Calculated results with some random noise added

{"compound": "monoclinic HfO2", "system": "interstitial copper", "method": "approximate HSE06", "thermodynamic charge transition level (+1/-1) from the valence band [eV]": 5.42}